Q: What does ML-r²SCAN give for ZrO2 covered by crystalline PtW, with 2 O/nm² at the interface (remark: a learned potential made the glass)?
A: The unrelaxed work of separation is 3.17 J/m².

Q: What does ML-r²SCAN give for Au3Ti on amorphous SiO2 (remark: a learned potential made the glass)?
A: The unrelaxed work of separation is 0.58 J/m².

Task: estimate the ML-r²SCAN result for crystalline ZrC on amorphous Al2O3 (remark: a learned potential made the glass).
Answer: unrelaxed work of separation 1.63 J/m²

Q: What does ML-r²SCAN give for SiO2 covered by Sn3Pt (remark: a learned potential made the glass)?
A: The unrelaxed work of separation is 0.04 J/m².

Task: estimate the ML-r²SCAN result for ZrO2 covered by Mg3Be (remark: a learned potential made the glass).
Answer: unrelaxed work of separation 2.13 J/m²

Q: What does ML-r²SCAN give for Al2O3 covered by crystalline V3AlN4 (remark: a learned potential made the glass)?
A: The unrelaxed work of separation is 1.42 J/m².

Q: What does ML-r²SCAN give for largely disordered RuSc on amorphous HfO2 (remark: a learned potential made the glass)?
A: The unrelaxed work of separation is 4.42 J/m².

Q: What does ML-r²SCAN give for SiO2 covered by Ti3Tc (remark: a learned potential made the glass)?
A: The unrelaxed work of separation is 3.02 J/m².

Task: estimate the ML-r²SCAN result for HfO2 covered by Zr3Y, with 4.5 O/nm² at the interface (remark: a learned potential made the glass).
Answer: unrelaxed work of separation 3.67 J/m²

Task: estimate the ML-r²SCAN result for Cr3W on amorphous HfO2 (remark: a learned potential made the glass).
Answer: unrelaxed work of separation 3.09 J/m²

Task: estimate the ML-r²SCAN result for ZrO2 covered by largely disordered RhTi, with 2 O/nm² at the interface (remark: a learned potential made the glass).
Answer: unrelaxed work of separation 4.32 J/m²

Task: estimate the ML-r²SCAN result for HfO2 covered by crystalline MoNb, with 4.5 O/nm² at the interface (remark: a learned potential made the glass).
Answer: unrelaxed work of separation 2.86 J/m²

Q: What does ML-r²SCAN give for crystalline TaTiN2 on amorphous HfO2 with 7 O/nm² between them (remark: a learned potential made the glass)?
A: The unrelaxed work of separation is 4.74 J/m².

Task: estimate the ML-r²SCAN result for HfTl on amorphous SiO2 (remark: a learned potential made the glass).
Answer: unrelaxed work of separation 0.32 J/m²

Task: estimate the ML-r²SCAN result for HfO2 covered by crystalline La3NiN4 (remark: a learned potential made the glass).
Answer: unrelaxed work of separation 2.38 J/m²

Task: estimate the ML-r²SCAN result for Al2O3 covered by Ru3Nb (remark: a learned potential made the glass).
Answer: unrelaxed work of separation 2.00 J/m²

Task: estimate the ML-r²SCAN result for HfSiO4 covered by PtV, with 2 O/nm² at the interface (remark: a learned potential made the glass).
Answer: unrelaxed work of separation 1.69 J/m²

Q: What does ML-r²SCAN give for Al2O3 covered by NbTa (remark: a learned potential made the glass)?
A: The unrelaxed work of separation is 2.99 J/m².

Q: What does ML-r²SCAN give for ZrO2 covered by V3Bi, with 2 O/nm² at the interface (remark: a learned potential made the glass)?
A: The unrelaxed work of separation is 1.95 J/m².

Task: estimate the ML-r²SCAN result for crystalline Zr3Cd on amorphous HfSiO4 with 2 O/nm² between them (remark: a learned potential made the glass).
Answer: unrelaxed work of separation 2.44 J/m²

Q: What does ML-r²SCAN give for largely disordered Hf3Cu on amorphous HfSiO4 with 2 O/nm² between them (remark: a learned potential made the glass)?
A: The unrelaxed work of separation is 2.96 J/m².

Q: What does ML-r²SCAN give for ZrO2 covered by NiBi (remark: a learned potential made the glass)?
A: The unrelaxed work of separation is 0.07 J/m².

Task: estimate the ML-r²SCAN result for crystalline Nb3TiN4 on amorphous Al2O3 (remark: a learned potential made the glass).
Answer: unrelaxed work of separation 1.22 J/m²

Q: What does ML-r²SCAN give for ZrO2 covered by Ag3Pb (remark: a learned potential made the glass)?
A: The unrelaxed work of separation is 0.37 J/m².